| compound | symmetry | functional | E_form [eV per atom] |
|---|---|---|---|
| AlFO4SiSr | C2 | ML-r2SCANh | -3.4 |
| AgCuF6Rb2 | Fm-3m | ML-r2SCAN+U | -2.2 |
| N3Nb2Zn | P6_3/mcm | ML-PBEsol | -0.9 |
| GaGeSc | P6_3mc | ML-r²SCAN | -0.6 |
| Cs3F9K2W | P-3m1 | ML-r²SCAN | -3.0 |
| V2FeTe3Pd24 | Pmm2 | ML-r²SCAN | -0.2 |
| Al3GeLu2Ru2Sn | P-1 | ML-r²SCAN | -0.6 |
| Ge2K3LaO7 | P6_3/mmc | ML-r²SCAN | -2.3 |
| BInNb2 | Cmcm | ML-r²SCAN | -0.4 |
| As4Cu3InY2 | P-4m2 | ML-r²SCAN | -0.6 |
| Cs3GeO4 | I-42m | ML-r2SCAN+U | -1.7 |
| Al3CoCu5Fe2 | C2/m | ML-r²SCAN | -0.1 |
| K2PbO2 | P-1 | ML-r²SCAN | -1.4 |
| Li5O4Ru | C2/m | ML-r²SCAN | -1.8 |
| LaZr3P5 | C2/m | ML-r²SCAN | -1.4 |
| CeK2LaS4 | R3m | ML-r2SCAN+rVV10 | -2.2 |